Estimated by a model fitted to DFT

At the surrogate HSE06 hybrid DFT level, the N_O-V_Hf associate in monoclinic HfO2 shows a pairing energy for N_O⁴⁺ + V_Hf⁰ ⇌ (N_O–V_Hf)⁴⁺ (energy cost of separating the pair) of 4.93 eV.